ML estimates for materials that may not exist.

compound & space group & functional & heat capacity per unit mass at constant volume and 298 K [kJ/(kg K)] \\
\hline
V2In & P-31m & ML-r²SCAN & 0.321 \\